To the reader: each result here is what a machine-learned model estimates the named functional would give, not a calculation or measurement. Some random noise has been added.

ML-predicted r2SCAN predicts the relaxed interfacial work of separation for V(110) on PbF2(111) (fluorite structure) with 5.5 Cl atoms per square nanometre trapped beneath the film (remark: not checked against measurements) to be about 0.6 J/m2.
ML-predicted HSE06 predicts the association energy (energy released on pairing, with all species neutral) for Li on the W sublattice and an added Cr atom on top of the layer on neighbouring sites in monolayer WS2 to be about 6.3 eV.
Note that the ML-predicted HSE06 interstitial detachment energy (cost of moving the added interstitial far from the cluster, all species neutral) for a monovacancy with four C substituted in its first shell in Ge (Fd-3m) after capturing an interstitial Au atom is 4.13 eV.
What does ML-predicted HSE06 give for the binding energy (cost of moving the two defects far apart, all species neutral) of Cd occupying one Ge site as a nearest neighbour of substitutional Cu on the Ge site in Ge (Fd-3m)? about 1.1 eV.
Density functional theory with ML-predicted HSE06 puts the capture energy (drop in energy on adding one neutral interstitial to the neutral cluster) for the Ag interstitial bound to the dopant-decorated vacancy Bi3V in Si at 1.8 eV.
For Bi occupying one C site as a nearest neighbour of the Bi_C substitutional defect in 3C-SiC, the pair binding energy (energy of the isolated neutral defects minus that of the neutral pair) expected from ML-predicted HSE06 is -0.2 eV.
